- Ba14La2Cu3Pt21 (No. 139): ML-r²SCAN interband ε2 (2 eV) 15